Values estimated by a neural network for materials that may not exist.

- Rh(100)/monolayer SnS$_2$ contact: ML-r²SCAN+rVV10 work of adhesion W$_{adh}$ for rigid separation 5.81 J/m2
- Ag(100)/monolayer ZrS$_3$ contact: ML-r²SCAN+rVV10 work of adhesion W$_{adh}$ for rigid separation 0.77 J/m2
- NiTe$_2$/monolayer SnS contact: ML-r²SCAN+rVV10 work of adhesion W$_{adh}$ for rigid separation 0.40 J/m2
- Ta$_2$Se/monolayer HfS$_2$ contact: ML-r²SCAN+rVV10 work of adhesion W$_{adh}$ for rigid separation 0.38 J/m2
- NbSe$_2$/monolayer PtSe$_2$ contact: ML-r²SCAN+rVV10 work of adhesion W$_{adh}$ for rigid separation 0.31 J/m2
- Nb$_2$CS$_2$/monolayer PbI$_2$ contact: ML-r²SCAN+rVV10 work of adhesion W$_{adh}$ for rigid separation 0.21 J/m2
- Pt(100)/monolayer antimonene contact: ML-r²SCAN+rVV10 work of adhesion W$_{adh}$ for rigid separation 2.43 J/m2
- As(01$\bar{1}$2)/monolayer WS$_2$ contact: ML-r²SCAN+rVV10 work of adhesion W$_{adh}$ for rigid separation 0.36 J/m2
- monolayer GeS on NbN(100): ML-r²SCAN+rVV10 work of adhesion W$_{adh}$ for rigid separation 1.68 J/m2
- Pb(110)/monolayer PtTe$_2$ contact: ML-r²SCAN+rVV10 work of adhesion W$_{adh}$ for rigid separation 0.55 J/m2
- Ti(10$\bar{1}$0)/monolayer MoS$_2$ contact: ML-r²SCAN+rVV10 work of adhesion W$_{adh}$ for rigid separation 4.26 J/m2
- Pd(100)/monolayer MoSe$_2$ contact: ML-r²SCAN+rVV10 work of adhesion W$_{adh}$ for rigid separation 1.46 J/m2
- Ag(110)/monolayer WSe$_2$ contact: ML-r²SCAN+rVV10 work of adhesion W$_{adh}$ for rigid separation 0.69 J/m2
- Al(111)/monolayer PtS$_2$ contact: ML-r²SCAN+rVV10 work of adhesion W$_{adh}$ for rigid separation 0.77 J/m2
- Ti(0001)/monolayer GeSe contact: ML-r²SCAN+rVV10 work of adhesion W$_{adh}$ for rigid separation 5.00 J/m2
- monolayer PtTe2 on Ru(0001): ML-r²SCAN+rVV10 work of adhesion W$_{adh}$ for rigid separation 1.93 J/m2